Output of a DFT surrogate (not first-principles results)

[ML-r2SCAN with HSE06 band edges] Au2Bi/H-terminated diamond(111) (remark: this method failed a lab check): Schottky barrier Φ_n = 4.76 eV